Formula & Symmetry & System & Method & Remark & Defect formation enthalpy with the Fermi energy at midgap [eV] \\
\hline
Ge2 Sb1 Sc1 Te6 & R3, no. 146 & point defect Si_Te, growth conditions giving the lowest defect formation energy & ML-r²SCAN with HSE06 band edges & further charges may be stable & 2.13 \\
O19 Ta6 Te2 & P63/m, no. 176 & point defect I_Te, growth conditions giving the lowest defect formation energy & ML-r²SCAN+rVV10 with HSE06 band edges & further charges may be stable & 0.75 \\